- orthorhombic ordered Mo0.125W0.875Se2 (space group Cmmm, no. 65): ML-r2SCAN+rVV10 and r2SCAN electron Frohlich coupling 0.022